# Learned estimates of DFT results for known or invented materials (not calculations)

Formula & Functional & Remark & Ideal work of separation [J m-2] \\
\hline
Pm-3n Nb3Au(111) on P-3m1 Y2O3(0001) & ML-r2SCAN+rVV10 & this method failed a lab check & 1.86 \\
film of TbMg(100) on Cu₁₅Si₄(110) & ML-r2SCAN+rVV10 & this method failed a lab check & 3.13 \\
film of PtSe₂(0001) on FePd(100), fit 4 & ML-r2SCAN+rVV10 & this method failed a lab check & 1.72 \\
film of Na(100) on SiB₃(010) & ML-r2SCAN+rVV10 & this method failed a lab check & 1.38 \\
film of ZrAl₃(001) on Nd₂O₃(0001) & ML-r2SCAN+rVV10 & this method failed a lab check & 1.43 \\
film of Si(100) on CoAl(100) & ML-r2SCAN+rVV10 & this method failed a lab check & 5.14 \\
film of Ga₂Te₅(100) on SrHCl(001) & ML-r2SCAN+rVV10 & this method failed a lab check & 0.19 \\
film of TaN(112̄0) [P6̄m2] on Ba₂PdF₆(100) & ML-r2SCAN+rVV10 & this method failed a lab check & 2.39 \\